# Surrogate-model predictions for possibly hypothetical materials (not simulated directly)

ML-HSE06, on the structure from r2SCAN+U predicts that MnIn3Mo8O24 [P2] has an ε∞ of 5.8.
ML-r2SCAN+rVV10 predicts that HfC(100)/TiTc(100) (remark: this method failed a lab check) has an ideal work of separation (W_sep) of 4.6 J m⁻².
ML-r2SCAN+rVV10 gives a Ca3Mn2P4(20-3) slab [No. 12] a specific surface energy of 0.9 J m⁻².
ML-r²SCAN predicts that the amorphous SiO2/HfO2 interface modified by an oxide layer of 75 at.% Ce and 25 at.% Y on a cation basis (remark: a learned potential made the glass; this method failed a lab check; the HfO2 is largely crystalline) has a threshold voltage shift ΔVth of -0.46 V.